Estimated by a model fitted to DFT

At the ML-r2SCAN+rVV10 level, MgPdF₆(011̄2)/Bi₂O₃(010) shows an ideal work of separation (W_sep) of 0.5 J/m^2.
According to ML-r2SCAN+rVV10, Ti₃Al(101̄0)/NbPd₃(101) has an ideal work of separation (W_sep) of 5 J/m^2.
At the ML-r2SCAN+rVV10 level, Pm-3m UO3(110) on Fm-3m Rb2O(111) shows an ideal work of separation (W_sep) of 0.8 J/m^2.
At the ML-r2SCAN+rVV10 level, Fm-3m TiC(100) on I4/mmm Bi2O2Te(101) (remark: this method failed a lab check: work of separation) shows an ideal work of separation (W_sep) of 0.7 J/m^2.